Rough figures, taken from calculations and perturbed at random

| Crystal | Symmetry | System | Theory | Remark | Result |
|---|---|---|---|---|---|
| θ-Al2O3 | - | interstitial Cl [-1] | approximate r2SCAN | - | migration barrier (along [0 1 0]) 0.1 eV |
| CaF2 | Fm-3m | 1NN complex of a vacant F site with the O-on-F substitution | approximate HSE06 | - | location of ε(+1/0) above the valence band edge 3.4 eV |
| monoclinic ZrO2 | - | fluorine substituting for oxygen paired with substitutional titanium on the zirconium sublattice | approximate HSE06 | - | 0/-1 level, VBM-referenced 5.11 eV |
| beta-Ga2O3 | C2/m | Li_Ga-Sn_Ga complex | approximate HSE06 | - | binding energy with pair and constituents neutral 3.28 eV |
| zinc-blende ZnTe | - | Ge_int, q = +2 | approximate r2SCAN | - | migration barrier (in all three dimensions) 1.32 eV |
| 4H-SiC | P63mc | B occupying one C site and a single Cl atom replacing C side by side | approximate HSE06 | - | complex binding energy, B_C(-1) + Cl_C(-1) → B_C–Cl_C(-2) 0.47 eV |
| monoclinic HfO2 | - | Zr on the Hf sublattice and a single Zr atom replacing Hf on neighbouring sites | approximate HSE06 | - | binding energy with the Fermi level at the host's own trapped hole's level -0.14 eV |
| diamond cubic Si | - | Au at a Si site paired with a Fe atom at an interstitial site | approximate HSE06 | - | charge-conserving binding energy for Au_Si(-1) + Fe_i(0) → Au_Si–Fe_i(-1) 1.5 eV |
| bixbyite In2O3 | Ia-3 | Al occupying one In site and Zn occupying one In site side by side | approximate HSE06 | the host may rearrange around Al_In–Zn_In(+1); the host may rearrange around Zn_In(+1) | binding energy when E_F lies at the host's own trapped hole's level 0.23 eV |
| cubic BN | - | complex of C occupying one B site and C substituting for B at nearest-neighbour separation | approximate HSE06 | - | reaction energy gain for C_B(-1) + C_B(+1) → C_B–C_B(0) 1.65 eV |
| quartz-type GeO2 | - | As interstitial in the -1 charge state | approximate r2SCAN | - | migration barrier (at least along [0 0 1]) 1.63 eV |
| cubic diamond (C) | - | S on the C sublattice adjacent to the Be_C substitutional defect | approximate HSE06 | - | complex binding energy, Be_C(-2) + S_C(+2) → Be_C–S_C(0) 6.35 eV |
| zinc-blende BAs | - | substitutional Ge on the B sublattice diffusing with a B vacancy, q = -2 | approximate r2SCAN | - | migration barrier (in all three dimensions) 3.72 eV |
| rutile SnO2 | - | Zn at a site normally held by Sn next to an extra H atom between lattice sites | approximate HSE06 | the host may rearrange around Zn_Sn–H_i(+1) | transition level above valence band (+1/0) 1 eV |
| rhombohedral LaAlO3 | - | Ca_La-V_Al complex | approximate HSE06 | - | binding energy when E_F lies at the conduction band's bottom -0.87 eV |
| wurtzite BeO | P63mc | F atom occupying an O site next to F on the O site | approximate HSE06 | F_O–F_O(-3) may not be converged; F_O–F_O(-4) may not be converged; the host may rearrange around F_O–F_O(-4) | -3/-4 level, VBM-referenced 8.37 eV |